Machine-learning estimates, not calculations

According to estimated r²SCAN, Cu diffusing interstitially in ordered ferroelectric Hf0.5Zr0.5O2 (charge state +1) has a migration barrier of 1.14 eV.
At the ML-estimated HSE level, a Mn–Ga defect pair (Mn_i–Ga_As) in gallium arsenide (GaAs) shows an Eb (Ga_As[-] + Mn_i[+] → (Ga_As–Mn_i)[0], positive if bound) of 1.59 eV.